Properties predicted by machine learning for real and hypothetical materials (not simulated directly)

| Formula | Space group | Method | Electron band mass [m_0] |
|---|---|---|---|
| Li2PbO2 | I4/mmm | ML-r²SCAN | 0.4 |